Machine-learning estimates, not calculations

Pnma PdGe(101) on P4/mbm Ta3B2(111) by estimated r2SCAN+rVV10 → interface separation energy 3.52 J m⁻²
Pm-3n Nb3Sn (110) on top of P63/mmc Lu (0001) by estimated r2SCAN+rVV10 → interface separation energy 3.32 J m⁻²
Pm-3m YPt3(100) on I4mm Pb2ZrTiO6(110) [perovskite (100)] by estimated r2SCAN+rVV10 (remark: this method failed a lab check: work of separation) → interface separation energy 2.64 J m⁻²
Fm-3m NiSi2(110) on I-42m Cu2HgGeS4(001) by estimated r2SCAN+rVV10 (remark: this method failed a lab check: work of separation) → interface separation energy 0.77 J m⁻²
I-43d Cu15Si4 (100) on top of Pm-3m MgAu (100) by estimated r2SCAN+rVV10 → interface separation energy 2.44 J m⁻²
I4/mmm In (001) on top of Fm-3m MgSe (100) by estimated r2SCAN+rVV10 (remark: this method failed a lab check: work of separation) → interface separation energy 0.44 J m⁻²
P6322 Ni3N (10-11) on top of R-3m RbYS2 (10-14) by estimated r2SCAN+rVV10 (remark: this method failed a lab check: work of separation) → interface separation energy 1.34 J m⁻²
I-42d CaGeN2 (110) on top of P42/mnm TiO2 (100) by estimated r2SCAN+rVV10 → interface separation energy 1.25 J m⁻²
Pm-3m NdCd (111) on top of P63/mcm Nb5N6 (0001) by estimated r2SCAN+rVV10 → interface separation energy 3.32 J m⁻²
P-6m2 NbN (10-11) on top of P-3m1 Sb2Te (0001) by estimated r2SCAN+rVV10 → interface separation energy 1.78 J m⁻²
P63/mmc Ti2InN (0001) on top of Pnnm FeAs2 (001) by estimated r2SCAN+rVV10 (remark: this method failed a lab check: work of separation) → interface separation energy 4.61 J m⁻²
P6/mmm LaZn5 (10-10) on top of Fm-3m LiBr (100) by estimated r2SCAN+rVV10 (remark: this method failed a lab check: work of separation) → interface separation energy 0.52 J m⁻²